Task: estimate the ML-r2SCAN+rVV10 result for Fm-3m TiN(100) on Fm-3m HfGe(100).
Answer: contact potential across the interface -1.37 eV

Q: What does ML-r2SCAN+rVV10 give for P4/mbm V3B2(100) on I4/mcm W2B(211)?
A: The contact potential across the interface is -1.06 eV.

Task: estimate the ML-r2SCAN+rVV10 result for Pm-3m RuAl(100) on P4/mmm BaNb4O6(001).
Answer: contact potential across the interface 1.31 eV

Q: What does ML-r2SCAN+rVV10 give for Ta2N(10-10) (P-31m) on a RhTe(10-10) (P63/mmc) substrate?
A: The contact potential across the interface is -0.63 eV.

Q: What does ML-r2SCAN+rVV10 give for CaAg(001) (Cmcm) on a Rh(100) (Fm-3m) substrate?
A: The contact potential across the interface is -2.05 eV.

Task: estimate the ML-r2SCAN+rVV10 result for Y4C5(100) (Pbam) on a TiRe(110) (Pm-3m) substrate.
Answer: contact potential across the interface -1.17 eV

Q: What does ML-r2SCAN+rVV10 give for P4/mmm FeNi(001) on Fm-3m TiN(100)?
A: The contact potential across the interface is 1.80 eV.

Task: estimate the ML-r2SCAN+rVV10 result for P4/mcc TaTe4(110) on Pm-3m ScAl3(111).
Answer: contact potential across the interface -0.37 eV

Q: What does ML-r2SCAN+rVV10 give for MoO2(101) (P42/mnm) on a ScPt3(111) (Pm-3m) substrate?
A: The contact potential across the interface is -1.24 eV.

Q: What does ML-r2SCAN+rVV10 give for Ni3S2(10-11) (R32) on a Nb3S4(10-10) (P63/m) substrate?
A: The contact potential across the interface is 1.20 eV.

Q: What does ML-r2SCAN+rVV10 give for TaN(11-20) (P-62m) on a SrRuO3(010) (Pnma) substrate?
A: The contact potential across the interface is 1.17 eV.

Task: estimate the ML-r2SCAN+rVV10 result for CrO2(110) (P42/mnm) on a Bi3Se4(0001) (R-3m) substrate.
Answer: contact potential across the interface 1.54 eV

Q: What does ML-r2SCAN+rVV10 give for I41/amd Sn(101) on R-3c Zr3O(0001)?
A: The contact potential across the interface is -0.15 eV.

Task: estimate the ML-r2SCAN+rVV10 result for Nb3Au(100) (Pm-3n) on a Hf2Ge(112) (I4/mcm) substrate.
Answer: contact potential across the interface 0.38 eV

Task: estimate the ML-r2SCAN+rVV10 result for V3B2(100) (P4/mbm) on a W(111) (Im-3m) substrate.
Answer: contact potential across the interface -0.41 eV

Task: estimate the ML-r2SCAN+rVV10 result for Li(110) (Im-3m) on a NbGe2(10-10) (P6222) substrate, fit 2.
Answer: contact potential across the interface -0.94 eV

Q: What does ML-r2SCAN+rVV10 give for I4/mmm MoSi2(110) on P63/mmc MnAs(10-10)?
A: The contact potential across the interface is -0.79 eV.

Task: estimate the ML-r2SCAN+rVV10 result for CuAl2(211) (I4/mcm) on a TaN(100) (Fm-3m) substrate.
Answer: contact potential across the interface 1.36 eV

Task: estimate the ML-r2SCAN+rVV10 result for Pnnm Ti2Se(010) on Fm-3m Al(100), fit 3.
Answer: contact potential across the interface -0.57 eV

Task: estimate the ML-r2SCAN+rVV10 result for TaRu(101) (P4/mmm) on a Mo3Ge(100) (Pm-3n) substrate.
Answer: contact potential across the interface 0.58 eV

Q: What does ML-r2SCAN+rVV10 give for Ho(0001) (P63/mmc) on a Ta(110) (Im-3m) substrate, fit 4?
A: The contact potential across the interface is -1.60 eV.

Task: estimate the ML-r2SCAN+rVV10 result for Pm-3m CoAl(100) on P-6m2 WC(10-10).
Answer: contact potential across the interface -1.13 eV

Task: estimate the ML-r2SCAN+rVV10 result for HfN(100) (Fm-3m) on an YPd3(111) (Pm-3m) substrate.
Answer: contact potential across the interface -2.01 eV

Q: What does ML-r2SCAN+rVV10 give for Pm-3m HfRu(110) on P63/mmc Au(0001)?
A: The contact potential across the interface is -0.73 eV.